Crystal & Space group & System & Method & Remark & Result \\
\hline
Ta8H22C6N10O9 & P-1 & - & ML-HSE06 & - & predicted energy band gap 2.43 eV \\
Li2BaMnV2O8 & P-3 & - & ML-r2SCAN+U & - & compression modulus 83 GPa \\
orthorhombic BaMgZnP$_{2}$ & Pnma & antisite Mg on the Zn sublattice & ML-r2SCAN+rVV10 with HSE06 band edges & further charges may be stable & ε(1+/0) − E$_{v}$ 0.01 eV \\
Pd2Cu & Pnma & (102) surface & ML-r2SCAN & - & H adsorption energy (r2SCAN) -0.64 eV \\
trigonal K$_{3}$ErV$_{2}$O$_{8}$ & - & - & ML-r2SCAN & - & ε$_{∞}$ 3.17 \\
monoclinic Si$_{4}$F$_{6}$O$_{2}$N$_{2}$ & P2$_{1}$/c & - & ML-r2SCAN+rVV10 & - & CBM effective mass 0.62 m₀ \\
mercury in nickel at 550 K & - & - & ML-r2SCAN & - & grain boundary segregation free energy -0.81 eV \\
tetragonal La$_{4}$Cd$_{3}$Tl & I4/mmm & - & ML-r2SCAN & - & bulk resistivity at room temperature 95 μΩ-cm \\
monoclinic MgPdGa$_{4}$ & P2/m & - & ML-r2SCAN & - & plasma frequency ω$_{p}$ 6.50 eV \\
rhombohedral Zr$_{4}$Co (01$\bar{1}$8) & R$\bar{3}$m & - & ML-r2SCAN & - & work function Φ 3.69 eV \\
tetragonal MgCl$_{2}$ & P4$_{2}$/mnm & - & ML-r2SCAN and r2SCAN+rVV10 & - & static relative permittivity 6.07 \\
hexagonal Sc$_{4}$SnC$_{2}$As (20$\bar{2}$1) & P$\bar{6}$m2 & - & ML-r2SCAN+rVV10 & - & work function Φ 3.63 eV \\
interface of Si$_{0.15625}$Ge$_{0.84375}$ with Si$_{0.28125}$Ge$_{0.71875}$, coherently strained to (110)-oriented Si & - & - & ML-HSE06 + spin-orbit coupling & this method failed a lab check & barrier height for holes going from Si$_{0.15625}$Ge$_{0.84375}$ to Si$_{0.28125}$Ge$_{0.71875}$ 0.14 eV \\
tetragonal Ra$_{8}$Co$_{3}$Sn$_{2}$Bi$_{2}$P & I4mm & neutral Ra monovacancy, Ra-rich & ML-r2SCAN & - & defect formation energy 1.74 eV \\
crystalline NbAlN$_{2}$/a-ZrO$_{2}$ stack & - & - & ML-r2SCAN & a learned potential made the glass; this method failed a lab check & metal gate effective work function 3.84 eV \\
tetragonal Ca$_{3}$Mg$_{12}$Sc$_{2}$Cu$_{4}$ & P4$_{2}$/mnm & - & ML-r2SCAN & - & rigidity modulus 22.2 GPa \\
Si$_{0.52}$Mg$_{0.41}$Ti$_{0.07}$ON$_{0.39}$ glass & - & - & ML-r2SCAN & a learned potential made the glass & predicted band gap E$_{g}$ including band-tail states 2.47 eV \\
Si$_{0.74}$B$_{0.26}$O$_{1.27}$N$_{0.4}$ glass & - & - & ML-r2SCAN+rVV10 & a learned potential made the glass & density 2.28 g/cm3 \\
trigonal ordered CsCeSe$_{0.5}$S$_{1.5}$ & P3m1 & - & ML-r2SCAN+rVV10 & - & hole mass 46 m₀ \\
orthorhombic ScMoAlRu$_{3}$Ga$_{2}$ (221) & Cmme & - & ML-PBEsol & - & surface energy 2.18 J m-2 \\
SiO$_{2}$-Y$_{2}$O$_{3}$ glass (molar ratio 86.4:13.6) & - & - & ML-r2SCAN+rVV10 & a learned potential made the glass & ΔE$_{form}$ -3.17 eV atom⁻¹ \\
SiO$_{2}$–Y$_{2}$O$_{3}$–TiO$_{2}$–Ta$_{2}$O$_{5}$ glass (69.1 mol% SiO$_{2}$, 15.8 mol% Y$_{2}$O$_{3}$, 9.7 mol% TiO$_{2}$, 5.5 mol% Ta$_{2}$O$_{5}$) & - & - & ML-r2SCAN & a learned potential made the glass & predicted band gap E$_{g}$ including band-tail states 3.53 eV \\
amorphous Hf65Si35 oxynitride with 41% N & - & - & ML-r2SCAN+rVV10 & a learned potential made the glass & density 7.61 g/cm3 \\
cubic ScBe$_{13}$ & Fm$\bar{3}$c & - & ML-r2SCAN & - & rigidity modulus 130 GPa \\
Cs2Ba4Sr2Ti7O20F2 & Fmm2 & (210) surface & ML-r2SCAN+rVV10 & - & IP 4.93 eV \\
Al$_{2}$O$_{3}$–ZrO$_{2}$–Y$_{2}$O$_{3}$ glass (48.8 mol% Al$_{2}$O$_{3}$, 37.4 mol% ZrO$_{2}$, 13.8 mol% Y$_{2}$O$_{3}$) & - & - & ML-r2SCAN & a learned potential made the glass & low-frequency dielectric constant 13.7 \\
SrCl$_{2}$(110)/SrGa$_{2}$Te$_{4}$(110) interface, lattice match 2 & - & - & ML-r2SCAN+rVV10 & this method failed a lab check & interfacial work of separation 0.32 J m-2 \\
monoclinic K$_{2}$CoO$_{2}$ & P2$_{1}$/c & neutral O monovacancy, O-rich & ML-r2SCAN+U & - & defect formation energy 4.62 eV \\
orthorhombic IrVS$_{3}$ & Cmcm & - & ML-r2SCAN & - & compression modulus 128 GPa \\
rhombohedral ordered Mg$_{0.25}$Zn$_{0.75}$O & R3m & - & ML-r2SCAN & - & compression modulus 144 GPa \\
Sr2CaS6 & I4/mcm & (112) surface & ML-r2SCAN+rVV10 & - & IP 4.25 eV \\
Sb2Se & Cmcm & - & ML-PBEsol + spin-orbit coupling & - & bulk resistivity at room temperature 26.5 μΩ-cm \\